ML estimates for possibly hypothetical materials (not calculations):

Task: estimate the ML-r2SCAN+rVV10 result for a Nb(110) contact to SnS monolayer.
Answer: unrelaxed separation energy per unit area 4.5 J/m²

Task: estimate the ML-r2SCAN+rVV10 result for monolayer MoTe2 on Ti2CCl2.
Answer: unrelaxed separation energy per unit area 0.3 J/m²

Task: estimate the ML-r2SCAN+rVV10 result for an Au(100) contact to PdS2 monolayer.
Answer: unrelaxed separation energy per unit area 0.8 J/m²

Q: What does ML-r2SCAN+rVV10 give for a NiSi2(111) contact to antimonene monolayer?
A: The unrelaxed separation energy per unit area is 0.8 J/m².

Q: What does ML-r2SCAN+rVV10 give for a CoSi2(111) contact to phosphorene monolayer?
A: The unrelaxed separation energy per unit area is 1.3 J/m².

Q: What does ML-r2SCAN+rVV10 give for a Ta2Se contact to BiOBr monolayer?
A: The unrelaxed separation energy per unit area is 0.3 J/m².

Q: What does ML-r2SCAN+rVV10 give for an Au(110) contact to WSi2N4 monolayer?
A: The unrelaxed separation energy per unit area is 0.5 J/m².

Q: What does ML-r2SCAN+rVV10 give for monolayer antimonene on V(110)?
A: The unrelaxed separation energy per unit area is 1.9 J/m².